Surrogate-model predictions for possibly hypothetical materials

| crystal | symmetry | case | theory | valence band maximum below the vacuum level [eV] |
|---|---|---|---|---|
| H2TeO4 (1-10) | P1 | from the bulk band edges | ML-r2SCAN | 8.0 |